Q: What does ML-r2SCAN+U and PBEsol+U give for tetragonal BaSr<sub>2</sub>CrO<sub>5</sub> in #140?
A: The refr. index is 2.09.

Q: What does ML-r2SCAN and r2SCAN+rVV10 give for monoclinic Y<sub>9</sub>Th<sub>3</sub>In<sub>2</sub>N<sub>15</sub> in #12?
A: The refr. index is 2.81.

Q: What does ML-r²SCAN give for AgFeSSe in I212121?
A: The refr. index is 3.32.

Q: What does ML-HSE give for tetragonal ordered In<sub>0.5</sub>Ga<sub>0.5</sub>Sb in #122?
A: The refr. index is 3.80.

Q: What does ML-HSE give for monoclinic Ca<sub>2</sub>VFeRuF<sub>9</sub> in #11?
A: The refr. index is 1.622.

Q: What does ML-HSE give for RaSrPdO3 in C2/m?
A: The refr. index is 2.17.

Q: What does ML-HSE give for cubic Rb<sub>2</sub>AgYF<sub>6</sub> in #225?
A: The refr. index is 1.460.

Task: estimate the ML-r2SCAN, of the electrons alone, at long wavelengths result for rhombohedral BaC<sub>6</sub>S in #161.
Answer: refr. index 2.07

Task: estimate the ML-r²SCAN result for RaCO3 in Pnma.
Answer: refr. index 1.644

Task: estimate the ML-r2SCAN, of the electrons alone, at long wavelengths result for AlSi2P in R3m.
Answer: refr. index 3.14

Task: estimate the ML-HSE result for tetragonal ZnSr<sub>3</sub>Ti<sub>4</sub>O<sub>12</sub> in #100.
Answer: refr. index 2.23

Q: What does ML-r²SCAN give for Ca3Al2P4 in C2/c?
A: The refr. index is 2.76.